README: all listed values are machine-learned estimates of what the stated method would give and should not be cited as calculations or measurements. Some random noise has been added.

Within the ML-estimated r2SCAN approximation, the segregation energy per atom (most stable interface position minus a position inside the semiconductor) for CoSi2 (fluorite type) on Ge(111) with a single Cu interstitial at the interface (remark: an idealized interface) takes the value -1.22 eV.
ML-estimated HSE06 puts the pair binding energy (neutral charge states, negative if unbound) for one Hf atom in an interstitial position and an interstitial H atom on neighbouring sites in SiGe at 1.7 eV.
For a system consisting of B on a host lattice site at the boundary between Si(110) and a film of FeB4 (relaxed from COD 1512396) (remark: an idealized interface), the ML-estimated r2SCAN segregation energy (best interface site versus semiconductor bulk, negative values favour pile-up) is -0.5 eV.
For ZrVSi on Si(001) with an extra Au atom between lattice sites at the interface (remark: an idealized interface), ML-estimated r2SCAN gives the solute segregation energy (energy with the dopant at its preferred interface site less that with it in the semiconductor) as -1.47 eV.
